# Estimates from a network trained on simulations

| Formula | Space group | System | Theory | Result |
|---|---|---|---|---|
| KHf2In5W2O18 | I-4 | (110) surface | ML-r²SCAN | E − E_VBM of occupied surface states 0.293 eV |
| Al24CuIr3Pd11 | Pmmm | - | ML-r²SCAN | solar absorptance of an opaque sample 39.2 % |